These calculated values have been blurred a little, so none is exact

crystal, space group, system, method, remark, result
"zircon, ZrSiO4", -, substitutional N on the O sublattice next to a vacancy on the O site, approximate HSE06, -, +3/+2 charge-state transition energy above the VBM 0.86 eV
zinc-blende ZnSe, -, "-2 state of Zn-site Cu with an adjacent Zn vacancy, unpaired electrons: 1", approximate r2SCAN, -, migration barrier (in all three dimensions) 1.66 eV
wurtzite GaN, P63mc, complex of a Mn_Ga substitution and a N interstitial, approximate HSE06, -, ε(0/-1) referenced to the valence band edge 2.38 eV
monoclinic ZrO2, -, Sr on the Zr site next to a missing O atom, approximate HSE06, -, fixed-charge binding energy for Sr_Zr(-2) + v_O(0) → Sr_Zr–v_O(-2) 0.69 eV
"SiGe, ordered as zinc blende (the real alloy is random)", -, nearest-neighbor pair of a missing silicon atom and arsenic at a silicon site, approximate HSE06, As_Si–v_Si(0) can rearrange into a lower defect, binding energy for all-neutral constituents 1.27 eV
CaF2, -, "Li(i), q = +1, fluorite-type", approximate r2SCAN, -, migration barrier (in all three dimensions) 1.1 eV
hexagonal La2O3, -, Ge substituting for La, approximate HSE06, -, transition level above valence band (-1/-3) 4.42 eV
4H-SiC, P63mc, nearest-neighbor pair of a Si vacancy and a P_C substitution, approximate HSE06, P_C–v_Si(0) can rearrange into a lower defect; P_C–v_Si(-1) can rearrange into a lower defect; P_C–v_Si can rearrange into a lower defect, E(0/-1) − E_VBM 1.43 eV